Surrogate-model predictions

Formula  Space group  System  Theory  Remark  Result
wurtzite AlN  -  Fe on Al's site next to Fe on Al's site  ML-predicted HSE06  shallow levels aren't counted  energy of the +1/0 transition above the valence band top 0.33 eV
monoclinic HfO2  P21/c  first-neighbour pair formed by an interstitial Hf atom and Y at a site normally held by Hf  surrogate HSE06  shallow levels aren't counted  transition level for +1/0 relative to the VBM 4.71 eV
monoclinic ZrO2  -  As occupying one Zr site and substitutional P on the Zr site on neighbouring sites  ML-estimated HSE06  shallow levels aren't counted  transition level for +3/+2 relative to the VBM 0.28 eV
β-Ga2O3  C2/m  1NN complex of a single Ca atom replacing Ga with the Ba-on-Ga substitution  ML-predicted HSE06  shallow levels aren't counted  -1/-2 ionization level above the VBM 1.79 eV
wurtzite GaN  -  Sr_Ga-Y_Ga complex  ML-estimated HSE06  shallow levels aren't counted  +1/0 charge-state transition energy above the VBM 0.31 eV
diamond cubic Si  Fd-3m  extra Cu atom between lattice sites directly beside interstitial Fe  ML-predicted HSE06  shallow levels aren't counted  thermodynamic +1/0 level above the valence band 0.92 eV
bulk 2H-WSe2  -  Fe at an interstitial site in the first coordination shell of C substituting for Se  ML-predicted HSE06  shallow levels aren't counted  +1/0 thermodynamic level (from VBM) 0.22 eV
zincite (ZnO)  -  complex of one La atom in place of a host Zn atom and Hf substituting for Zn at nearest-neighbour separation  ML-predicted HSE06  shallow levels aren't counted  energy of the +3/+2 transition above the valence band top 2.31 eV
α-quartz SiO2  P3221  Ge on Si's site next to P on Si's site  ML-HSE06  shallow levels aren't counted  transition level for +1/-1 relative to the VBM 5.52 eV
Hf0.5Zr0.5O2 in hafnia's polar orthorhombic form, with Hf and Zr in alternate (001) planes  -  Ti on Hf's site next to interstitial C  estimated HSE06  shallow levels aren't counted  ε(-2/-3) − E_V 4.32 eV
bromellite (BeO)  -  In at a site normally held by Be with Li occupying one Be site as its nearest neighbour  surrogate HSE06  shallow levels aren't counted  transition level for +1/0 relative to the VBM 0.43 eV
hexagonal La2O3  P-3m1  complex of a N_O substitution and Si replacing a La atom  estimated HSE06  shallow levels aren't counted  ε(0/-2) above the valence band maximum 4.75 eV
crystalline InGaZnO4, with Ga and Zn ordered in rows  -  1NN complex of an interstitial K atom with a vacant In site  ML-predicted HSE06  shallow levels aren't counted  E(+1/-1) − E_VBM 0.92 eV
4H-SiC  P63mc  Ag in place of one Si atom paired with Ti replacing a Si atom  surrogate HSE06  shallow levels aren't counted  ε(0/-1) referenced to the valence band edge 0.81 eV
β-Si3N4  -  complex of Mg in place of one Si atom and a Mn_i interstitial  estimated HSE06  shallow levels aren't counted  transition level above valence band (0/-1) 3.01 eV
α-Al2O3  -  nearest-neighbor pair of a Cr_i interstitial and a lutetium atom occupying an aluminum site  ML-estimated HSE06  shallow levels aren't counted  +3/+2 level, VBM-referenced 1.64 eV
ceria (CeO2)  Fm-3m  Cd on Ce's site next to Mn on Ce's site  surrogate HSE06  shallow levels aren't counted  transition level above valence band (+2/+1) 0.64 eV